Output of a DFT surrogate for known or invented materials (not first-principles results)

ML-RPBE run on Fe2Th3Sn (P63/mmc), (0001) surface finished: RPBE adsorption energy of H = -0.69 eV